Surrogate-model predictions

Calculations on a Re dopant on an Al site paired with a Sn dopant on an Al site in alpha-alumina (space group R$\bar{3}$c) with ML-estimated HSE06 hybrid DFT (remark: shallow levels aren't counted) yield a transition level above valence band (+1/0) of 5.44 eV.